# A fitted model's guesses for real and hypothetical materials

With ML-r2SCAN+rVV10, we obtain for Tl₂(OH)Br in No. 11 a heat of formation of -0.9 eV/atom.

With ML-r2SCAN+rVV10, we obtain for In₄As₂Se₃ in No. 4 a mean linear CTE at 300 K of 6 10⁻⁶/K.

Calculations on Ti₂Cr₃SnSe₃ in No. 115 with ML-r2SCAN+rVV10 yield a Drude plasma frequency of 2.3 eV.

With ML-DFT-PBEsol, we obtain for the (111) face of PtGaSi₂ in No. 64 a work function of 4.6 eV.

With ML-DFT-r2SCAN, we obtain for CaPb₃Ru₄O₁₄ in No. 139 a bulk modulus B of 168 GPa.

With ML-r2SCAN+rVV10, we obtain for the (314̄) face of C₁₃H₁₇ClN₂O in No. 15 an E_surf of 0.1 J m-2.

Calculations on melt-quenched amorphous germanium-antimony-tellurium-selenium (25 at.% Ge, 22 at.% Sb, 17 at.% Te and 36 at.% Se) with ML-r2SCAN with HSE06's shift (remark: a learned potential made the glass; this method failed a lab check) yield a predicted Tauc optical gap of 0.8 eV.

With ML-DFT-r2SCAN, we obtain for amorphous Sn71Co22Ge7 oxide (remark: a learned potential made the glass) a low-frequency dielectric constant of 14.